Surrogate-model predictions

Pnma BaI₂(100) on Pbcn Rh₂O₃(100) | ML-estimated r²SCAN+rVV10 | work of separation 0.87 J/m²
Fm3̄m Al(111) on Pmmn TaNi₃(001) | ML-estimated r²SCAN+rVV10 | work of separation 4.04 J/m²
F4̄3m BN(110) on C2/c GdNbO₄(010) | ML-estimated r²SCAN+rVV10 | work of separation 1.67 J/m²
Pa-3 PdAs2(110) on Fm-3m Co2MnSn(100) | ML-estimated r²SCAN+rVV10 | work of separation 3 J/m²
I4/mmm Ca4Bi2O(001) on R-3m Sr2NI(0001) | ML-estimated r²SCAN+rVV10 | work of separation 0.23 J/m²
I4₁md NbAs(001) on R3̄m Al₄C₃(0001) | ML-estimated r²SCAN+rVV10 (remark: this method failed a lab check: work of separation) | work of separation 2.36 J/m²
Pmn2₁ WTe₂(001) on Pm3̄n Cr₃Si(110) | ML-estimated r²SCAN+rVV10 | work of separation 2.1 J/m²
Pm3̄m LiTl(100) on Fm3̄m Rb₂SnCl₆(100) | ML-estimated r²SCAN+rVV10 (remark: this method failed a lab check: work of separation) | work of separation 0.33 J/m²